Surrogate-model predictions

formula & functional & remark & work of separation [J/m²] \\
\hline
film of NiB(111) on YPt$_3$(100) & surrogate r2SCAN+rVV10 & - & 4.12 \\
Pm-3m TbZn(110) on Immm Nb3B4(101) & surrogate r2SCAN+rVV10 & - & 3.45 \\
film of ZrC(100) on SnO$_2$(100) & surrogate r2SCAN+rVV10 & this method failed a lab check: work of separation & 1.52 \\
film of SrPd$_5$(0001) on Er(0001) & surrogate r2SCAN+rVV10 & - & 4.61 \\